Estimated by a model fitted to DFT

| crystal | method | remark | W_sep [J m-2] |
|---|---|---|---|
| cubic TaC (100)/orthorhombic Ru2Si (001) stack | ML-predicted r2SCAN+rVV10 | - | 2.87 |
| TaN (10-10) (P-6m2)/monoclinic Y2Si2O7 (110) stack | ML-predicted r2SCAN+rVV10 | this method failed a lab check: work of separation | 0.97 |
| cubic V3Sn (110)/tetragonal W5Si3 (110) stack | ML-predicted r2SCAN+rVV10 | - | 5.65 |
| P-3m1 ZrTe2(0001) on I-42d AgAlSe2(110) | ML-predicted r2SCAN+rVV10 | this method failed a lab check: work of separation | 0.21 |
| orthorhombic ZrSi2 (010)/tetragonal CdSnP2 (110) stack | ML-predicted r2SCAN+rVV10 | this method failed a lab check: work of separation | 2.06 |
| hexagonal WC (11-20)/tetragonal NbIr (100) stack | ML-predicted r2SCAN+rVV10 | - | 5.44 |
| P6/mmm BaAg5(10-10) on Pnnm PtGe2(010) | ML-predicted r2SCAN+rVV10 | - | 2.03 |
| cubic HoMg (100)/orthorhombic MoO3 (100) stack | ML-predicted r2SCAN+rVV10 | this method failed a lab check: work of separation | 5.57 |